compound, space group, theory, largest shear thickness coupling k2 [%]
tetragonal Ta2Ir2GaTe, I-42d, ML-r2SCAN meta-GGA, 1
monoclinic ordered TiCdAg2Te0.4Se3S0.6, Cm, ML-r2SCAN+rVV10 and r2SCAN, 3
Ni2FeWO6, P1, ML-r2SCAN+U and HSE06, 6
triclinic La7ThTa7SiO32, P1, ML-r2SCAN meta-GGA, 3